Learned estimates of DFT results for real and hypothetical materials (not calculations)

1. dirhodium trioxide (Rh₂O₃) (Pbcn), chlorine-on-oxygen substitution: ML-r2SCAN with HSE06 band edges (remark: further charges may be stable) trap level E_t − E_v (1+/0) 2.32 eV
2. Ni6GeO8 (Fm-3m), O vacancy: ML-DD-RSH-CAM (remark: further charges may be stable) trap level E_t − E_v (1+/0) 2.98 eV
3. Ga₂CaAs₂ (R3̄m), tellurium-on-arsenic substitution: ML-r2SCAN with HSE06 band edges (remark: further charges may be stable) trap level E_t − E_v (1+/0) 0.37 eV
4. La2ZnPtO6 (P21/c), Al on Zn's site: ML-r2SCAN with HSE06 band edges (remark: further charges may be stable) trap level E_t − E_v (1+/0) 2.44 eV
5. Cu₂B₂SeS₃ (C2), magnesium-on-copper substitution: ML-r2SCAN with HSE06 band edges (remark: further charges may be stable) trap level E_t − E_v (1+/0) 2.46 eV
6. BiMgSr₂Sb (Cmc2₁), vanadium-on-antimony substitution: ML-HSE06 (remark: further charges may be stable) trap level E_t − E_v (1+/0) 0.03 eV
7. TiGa₄O₈ (C2/m), niobium-on-titanium substitution: ML-HSE06 (remark: further charges may be stable) trap level E_t − E_v (1+/0) 3.49 eV
8. diphosphorus triselenide (P₂Se₃) (P2₁/c), phosphorus interstitial: ML-r2SCAN+rVV10 with HSE06 band edges (remark: further charges may be stable) trap level E_t − E_v (1+/0) 1.31 eV
9. Ca₂Li₃PN₄ (P2₁/m), calcium vacancy: ML-r2SCAN with HSE06 band edges (remark: further charges may be stable) trap level E_t − E_v (1+/0) 0.30 eV
10. CrPTe₃ (C2/m), antisite phosphorus on the tellurium sublattice: ML-r2SCAN+rVV10 with HSE06 band edges (remark: further charges may be stable) trap level E_t − E_v (1+/0) 0.09 eV
11. P₂S₇ (P2₁/c), arsenic-on-sulfur substitution: ML-DD-RSH-CAM (remark: further charges may be stable) trap level E_t − E_v (1+/0) 1.21 eV
12. zinc hexathiohypodiphosphate (Zn₂P₂S₆) (C2/m), zinc vacancy: ML-r2SCAN with HSE06 band edges (remark: further charges may be stable) trap level E_t − E_v (1+/0) 0.18 eV
13. chalcopyrite BeGeP₂, antimony-on-germanium substitution: ML-HSE06 (remark: further charges may be stable) trap level E_t − E_v (1+/0) 1.52 eV
14. Y5ScN6 (C2/m), O on N's site: ML-HSE06 (remark: further charges may be stable) trap level E_t − E_v (1+/0) 1.09 eV
15. BiBN2 (Pna21), N on B's site: ML-r2SCAN with HSE06 band edges (remark: further charges may be stable) trap level E_t − E_v (1+/0) 0.87 eV
16. double perovskite PtMgLa₂O₆, iron-on-oxygen substitution: ML-HSE06 (remark: further charges may be stable) trap level E_t − E_v (1+/0) 1.73 eV
17. Ba₂P₂TeO₉ (P1̄), chlorine-on-oxygen substitution: ML-HSE06 (remark: further charges may be stable) trap level E_t − E_v (1+/0) 3.34 eV
18. moly disulfide (MoS₂) (P6₃/mmc), iron-on-molybdenum substitution: ML-r2SCAN+rVV10 with HSE06 band edges (remark: further charges may be stable) trap level E_t − E_v (1+/0) 0.20 eV
19. Zn2Sn2SbAs3 (C2), Sn on Zn's site: ML-r2SCAN with HSE06 band edges (remark: further charges may be stable) trap level E_t − E_v (1+/0) 0.56 eV
20. ordered Mg₀.₂₅Cd₀.₇₅S (P4̄3m), zinc-on-magnesium substitution: ML-r2SCAN+rVV10 with HSE06 band edges (remark: further charges may be stable) trap level E_t − E_v (1+/0) 0.01 eV
21. Zn2Ge2AsP3 (C2), Ge vacancy: ML-r2SCAN with HSE06 band edges (remark: further charges may be stable) trap level E_t − E_v (1+/0) 0.20 eV
22. Ba₂BO₃Cl (P3̄m1), oxygen vacancy: ML-DD-RSH-CAM (remark: further charges may be stable) trap level E_t − E_v (1+/0) 4.50 eV
23. ordered Ga₀.₂₅Al₁.₇₅O₃ (R3̄), dysprosium-on-gallium substitution: ML-r2SCAN with HSE06 band edges (remark: further charges may be stable; 4f levels left out) trap level E_t − E_v (1+/0) 1.09 eV
24. PbCd₂Cs₄Ge (Amm2), cadmium vacancy: ML-HSE06 (remark: further charges may be stable) trap level E_t − E_v (1+/0) 0.29 eV